Properties predicted by machine learning for materials that may not exist (not first-principles results).

We ran an ML model of an optimally tuned hybrid with spin-orbit coupling on Zr6SiGeS8O8 in #2 and found that its estimated bandgap energy is 2.7 eV.
When amorphous Ag17Ga16Te67 is calculated with ML-r2SCAN+rVV10 (remark: a learned potential made the glass), the material density is 6.2 g/cc.
When a-Ge52Te48 is calculated with ML-r2SCAN with HSE06's shift (remark: a learned potential made the glass; this method failed a lab check), the estimated optical band gap Eg from the Tauc plot is 0.3 eV.
We ran ML-r2SCAN+rVV10 on Li2Te·2H2O in #65 and found that its electron effective mass m* is 0.4 m0.
When LaScCo17 in #160 is calculated with ML-DFT (r2SCAN), the plasma energy ħω_p is 3.1 eV.
We ran ML-r2SCAN+rVV10 on Pm-3m ZrRh3(110) on R-3m Ba3As2O8(01-12) (remark: this method failed a lab check) and found that its interface separation energy is 1.3 J/m².
We ran ML-r2SCAN+rVV10 with HSE06 band edges on a hexagonal tungsten disulfide (0001)/tetragonal hafnium oxide (001) heterostructure and found that its valence band offset Ev(WS2) − Ev(HfO2) is 3.6 eV.
We ran ML-r2SCAN with HSE06 band edges on F_{O} in ZnWO4 in #13 (remark: further charges may be stable) and found that its transition level ε(1+/0) measured from the VBM is 3.7 eV.
We ran ML-DFT (r2SCAN) on crystalline Nb3Tc on amorphous HfO2 (remark: a learned potential made the glass) and found that its unrelaxed work of separation is 3.0 J/m².
When Ba2AgNb3O10 in P3m1 is calculated with ML-DFT (r2SCAN), the ε_elec from r2SCAN is 5.2.
When W2CuP3 (40-1) in #12 is calculated with ML-DFT (r2SCAN), the workfunction is 4.9 eV.
We ran ML-DFT (r2SCAN) on the erbium dihydride/gallium nitride (0001) contact and found that its interfacial energy γ is 0.8 J/m².